Calculated results with some random noise added

## aluminum arsenide, migration of the bromine interstitial, singly negative
approximate r²SCAN results
E_m (3D): 0.54 eV